Surrogate-model predictions

Formula  Functional  Ideal work of separation [J/m^2]
AlGaN₂(100) [Pmc2₁] [wurtzite (11-20)]/NaMgF₃(010) [Pnma] interface  surrogate r2SCAN+rVV10  2.03